- ordered Cs0.5Na0.5CO2 (space group Pmc2_1): ML-hybrid DFT (HSE06) predicted direct band gap 5.36 eV
- Cu1 Np1 Rb1 S3 (space group Cmcm): ML-DFT (r2SCAN) predicted direct band gap 1.02 eV
- Ba2MgHfSe5 (space group P312): ML-hybrid DFT (HSE06) predicted direct band gap 1.77 eV
- Ce3CuGeS7 (space group Pmna): ML-hybrid DFT (HSE06) predicted direct band gap 2.68 eV
- Ca4 F15 Sr2 (space group C2/c): ML-hybrid DFT (HSE06) predicted direct band gap 2.46 eV
- Bi1 Ge1 O11 Sc1 Zr3 (space group P1): ML-DFT (r2SCAN) predicted direct band gap 3.85 eV
- Cs4Rb4I3Br5 (space group R-3m): ML-r2SCAN+rVV10 predicted direct band gap 4.46 eV
- Sr2AlO2(BO3) (space group Pbam): ML-DFT (r2SCAN) predicted direct band gap 4.63 eV